Estimated by a model fitted to DFT

| Compound | Space group | Case | Functional | Migration barrier [eV] |
|---|---|---|---|---|
| fluorite-type CaF2 | - | calcium-vacancy-assisted migration of calcium-site germanium, 2- charge state | surrogate r2SCAN | 1.76 |
| orthorhombic YF3 | - | migration of the gold interstitial, 1- charge state | ML-estimated r2SCAN | 1 |
| cuprite Cu2O | - | migration of the gallium interstitial, 3+ charge state | ML-predicted r2SCAN | 0.6 |
| β-Si3N4 | - | migration of the antimony interstitial, neutral charge state | ML-r2SCAN | 0.26 |
| HfZrO4 | Pc | Ta migration by the interstitial mechanism, ordered ferroelectric, charge +5 | ML-predicted r2SCAN | 2.55 |
| bulk 2H-WS2 | - | migration of the molybdenum interstitial, 1+ charge state | ML-estimated HSE06 | 1.22 |
| AlN | - | migration of the phosphorus interstitial, 1+ charge state | surrogate r2SCAN | 1.27 |
| zircon-type HfSiO4 | - | migration of the iodine interstitial, 1+ charge state | ML-HSE06 | 0.34 |
| HfO2 | Pca21 | P migration by the interstitial mechanism, polar orthorhombic, charge +1 | ML-predicted HSE06 | 1.15 |
| AlAs | - | migration of the silicon interstitial, 2+ charge state | ML-predicted r2SCAN | 1.1 |
| bixbyite In2O3 | - | migration of the nitrogen interstitial, 1+ charge state | ML-estimated r2SCAN | 1.69 |
| GaN | - | migration of the gold interstitial, 1- charge state | ML-predicted r2SCAN | 0.85 |